Estimates for ideal, clean interfaces

compound & functional & ideal work of separation [J m-2] \\
\hline
P-3m1 ZrS2(0001) on Pnma BaBr2(001) & ML-estimated r2SCAN+rVV10 & 0.26 \\
tetragonal strontium bromide (001)/tetragonal calcium tungstate (001) stack & ML-estimated r2SCAN+rVV10 & 0.54 \\